Predictions of a model fitted to DFT for real and hypothetical materials (not calculations):

Crystal	Space group	Theory	Remark	Highest zone-center phonon frequency [cm⁻¹]
NaGeCl₃	P2₁/c	ML-r2SCAN+rVV10	without LO-TO splitting	317
UZr₂Ca₃Sb₂N₄	R3̄m	ML-DFT-r2SCAN	without LO-TO splitting	582
MoLaYO₆	R3̄	ML-r2SCAN+U	without LO-TO splitting	790
ZnTh2B2O8	R-3m	ML-r2SCAN+rVV10	without LO-TO splitting	994
Ra₃ZnSiWO₉	P3m1	ML-r2SCANh	without LO-TO splitting	930
Rb₂La₃O₈	C2/m	ML-DFT-HSE06	without LO-TO splitting	914
GeZrO3	P21/c	ML-DFT-r2SCAN	without LO-TO splitting	770
LaHfTaO6	P-31c	ML-DFT-r2SCAN	without LO-TO splitting	750
CaAsO₃	Cmc2₁	ML-DFT-r2SCAN	without LO-TO splitting	860
Ga₄Zn₂AlTa	R3m	ML-DFT-r2SCAN	without LO-TO splitting	297
PdNiF₆	R3̄	ML-r2SCAN+U	without LO-TO splitting	588
AuSr₂O	Cmce	ML-DFT-r2SCAN	without LO-TO splitting	357
Ag2Zr2O7	C2/m	ML-DFT-r2SCAN	without LO-TO splitting	827
ZrCd₂Hg₆Si₇O₂₄	R3	ML-r2SCANh	without LO-TO splitting	1052
Ca7CdO8	Fm-3m	ML-DFT-r2SCAN	without LO-TO splitting	493
CaTi3O7	Cc	ML-DFT-HSE06	without LO-TO splitting	890
Sn₃Ag₂Se₄	C2/m	ML-r2SCAN+rVV10	without LO-TO splitting	166
CrK₂RbH₆	Fm3̄m	ML-DFT-r2SCAN	without LO-TO splitting	1593
Tl₂KCs₃Si₃S₉	C2/m	ML-r2SCAN+rVV10	without LO-TO splitting	593
WBa₂O₅	I4mm	ML-DFT-r2SCAN	without LO-TO splitting	885
MgCu2SnHgSe6	Pm	ML-DFT-r2SCAN	without LO-TO splitting	291
barium metatantalate	Pbam	ML-DFT-HSE06	without LO-TO splitting	898
calcium titanium trioxide	Pnma	ML-DFT-r2SCAN	without LO-TO splitting	819
CoGa2O3Br2	P-1	ML-r2SCAN+U+rVV10	without LO-TO splitting	731